Estimates for ideal, clean interfaces

Formula & Method & Remark & Work of separation [J/m²] \\
\hline
AgI(110) (F$\bar{4}$3m)/ScNiBi(100) (F$\bar{4}$3m) interface & ML-predicted r2SCAN+rVV10 & - & 1.05 \\
InAs(100) (F$\bar{4}$3m)/NiO(100) (Fm$\bar{3}$m) interface & ML-predicted r2SCAN+rVV10 & - & 1.04 \\
BiSe$_{2}$(100) (C2/m)/ThOSe(001) (P4/nmm) interface & ML-predicted r2SCAN+rVV10 & - & 0.55 \\
C2/c Li3TaO4(001) on I-42d AgAlSe2(101) & ML-predicted r2SCAN+rVV10 & - & 0.9 \\
Pm-3m ThRh3(100) on Cmcm TiSi2(010) & ML-predicted r2SCAN+rVV10 & - & 5.66 \\
I4/mmm Ca4P2O(001) on P63/mmc SrAgP(10-12) & ML-predicted r2SCAN+rVV10 & - & 1.04 \\
PbSe(100) (Fm$\bar{3}$m)/C(111) (Fd$\bar{3}$m) interface & ML-predicted r2SCAN+rVV10 & - & 2.34 \\
BiSe$_{2}$(100) (C2/m)/BaTiO$_{3}$(100) (P4mm) interface & ML-predicted r2SCAN+rVV10 & - & 0.64 \\
Ir$_{3}$Si(101) (I4/mcm)/ScB$_{12}$(111) (Fm$\bar{3}$m) interface & ML-predicted r2SCAN+rVV10 & - & 5.44 \\
Pm-3m LiTl(100) on P21/c Pt5Se4(001) & ML-predicted r2SCAN+rVV10 & - & 2 \\
Ca(111)/V-terminated aluminium diboride-structured VB$_{2}$(0001) stack & ML-predicted r2SCAN+rVV10 & this method has passed no lab check, and failed one on pairs that react & 2.13 \\
LaYO$_{3}$(100) (Pnma)/Ag$_{2}$SeO$_{4}$(011) (Fddd) interface & ML-predicted r2SCAN+rVV10 & - & 1.33 \\
V$_{3}$Si(100) (Pm$\bar{3}$n)/Er(0001) (P6$_{3}$/mmc) interface & ML-predicted r2SCAN+rVV10 & - & 3.33 \\
RuAl(100) (Pm$\bar{3}$m)/V(111) (Im$\bar{3}$m) interface & ML-predicted r2SCAN+rVV10 & - & 7.1 \\
Sr$_{3}$Sn$_{2}$O$_{7}$(100) (Cmcm)/VFeSb(100) (F$\bar{4}$3m) interface & ML-predicted r2SCAN+rVV10 & - & 1.62 \\
SrAs(10$\bar{1}$0) (P$\bar{6}$2m)/CaCl$_{2}$(100) (Pnnm) interface & ML-predicted r2SCAN+rVV10 & - & 0.79 \\